Surrogate-model predictions

## B2 ThTe(111) on top of orthorhombic LaRhO3(110)
ML-estimated r2SCAN+rVV10 results
remark: this method failed a lab check: work of separation
work of separation (WoS): 5 J/m²